# ML estimates for possibly hypothetical materials

Li(110) on top of LiF(001)
functional: ML-r2SCAN+rVV10
remark: this method failed a lab check
work of separation: 0.2 J/m²

MgHg2Te3 in Imm2
functional: ML-r2SCAN+rVV10
mean lattice thermal conductivity with one isotope of each element at 300 K by the Boltzmann equation in r2SCAN: 0.7 W/(m K)

orthorhombic BiInO3 in Pnma, no. 62
functional: ML-r²SCAN
mean electron mass: 0.8 m_e

tetragonal Na5Co2S4Br in I4mm, no. 107
functional: ML-r²SCAN
shear modulus: 18 GPa

tetragonal Zr4AuNi in P4/mcc, no. 124
functional: ML-r²SCAN
plasma frequency: 2.6 eV

cubic AuCo2Ti4 in Fd-3m, no. 227
functional: ML-r²SCAN
bulk modulus: 155 GPa

NbCoTe4 homobilayer
functional: ML-r2SCAN+rVV10
remark: this method failed a lab check
work of separation: 0.36 J/m²

Fe54Zr26B20 glass (at.%)
functional: ML-r²SCAN
remark: a learned potential made the glass; the modulus is about 15% above a fully relaxed glass's
Young's modulus: 132 GPa